Machine-learning estimates, not calculations

Within estimated HSE, the selenium–titanium complex (Se_O–Ti_Hf) in monoclinic HfO2 (space group #14) is found to have a pairing energy ((Se_O–Ti_Hf)^4+ formed from Se_O^4+ + Ti_Hf^0, > 0 is attractive) of 1.3 eV. The molybdenum–sodium complex (Mo_Zn–Na_Zn) in ZnO was studied in ML-estimated HSE (remark: shallow levels aren't counted), where its (2+/+) thermodynamic transition level above the valence band edge equals 1.28 eV. N migration by the interstitial mechanism in Al2O3 (space group C2/m) (θ-phase, charge +1) was studied in ML-r²SCAN, where its migration barrier equals 1.54 eV. Within ML-predicted HSE, the niobium–zirconium complex (Nb_B–Zr_B) in h-BN (space group #194) is found to have a pairing energy ((Nb_B–Zr_B)^0 formed from Nb_B^0 + Zr_B^0, > 0 is attractive) of 1.4 eV. The boron–titanium complex (B_Zr–Ti_Zr) in zircon (ZrSiO4) was studied in surrogate HSE (remark: shallow levels aren't counted), where its (2−/3−) thermodynamic transition level above the valence band edge equals 6.15 eV. Within surrogate HSE, the aluminum–cadmium complex (Al_Ge–Cd_Ge) in Ge is found to have a pairing energy ((Al_Ge–Cd_Ge)^- formed from Al_Ge^- + Cd_Ge^2- + 2 h⁺, > 0 is attractive) of -0.04 eV. Within ML-estimated HSE, migration of the I_Si–Va_Si pair in Si (q = -1) is found to have a migration barrier of 1.9 eV. Within estimated r²SCAN, migration of the antimony interstitial in rhombohedral LiTaO3 (space group #161) (rhombohedral, q = -1) is found to have a migration barrier of 0.69 eV.